Properties predicted by machine learning for materials that may not exist

With ML-r²SCAN, we obtain for Ru5Mo9Nb6 (space group Pm-3n) an interband ε2 (1 eV) of 67.